These calculated values have been blurred a little, so none is exact.

Estimated valence band lineup (ZrS2 measured from MoSeS) for MoSeS on ZrS2 (remark: this method failed a lab check: barrier for holes) (approximate r2SCAN+rVV10 with HSE06 band edges): -0.84 eV.
The approximate r2SCAN+rVV10 with HSE06 band edges result for the valence band lineup (La2Si2O7 measured from LaNbO4) of P21/c La2Si2O7(011) on C2/c LaNbO4(010) is about 0.41 eV.
At the approximate r²SCAN level, the binding energy between a solute atom and a vacancy (positive if favourable) for v_{W}-mediated Ti_{W} diffusion in W (Im-3m, bcc) is -0.02 eV.
With the approximate r2SCAN+rVV10 functional, the separation work for a P42/mnm IrO2(110)/P41212 SiO2(001) stack (remark: this method failed a lab check: work of separation) works out to about 2.16 J m-2.
When a pair made of Ge on the Al site and B on the Al site in wurtzite AlN (P63mc) is treated with approximate r²SCAN, the E(d = 4.37 Å) − E(nearest pair) for q = +1 (lowest found) is -0.17 eV.
For C_Ge or C_Si at the Si0.5Ge0.5/Ge(001) heterointerface (1.55×10¹⁴/cm²) (remark: the alloy is an ordered stand-in), approximate r²SCAN gives the interfacial segregation energy (Ge bulk reference) as about -0.17 eV.
The entry for a pair made of a missing O atom and Si on the Zn site in wurtzite ZnO (P63mc) records the approximate HSE06 binding energy of the complex for neutral pair from neutral constituents (isolated defects minus complex) as about -1.07 eV.
The metastable (0/-) thermodynamic transition level above the valence band edge that approximate r²SCAN assigns to a pair made of a H interstitial defect and Ca on the Al site in α-Al2O3 is about 5.5 eV.
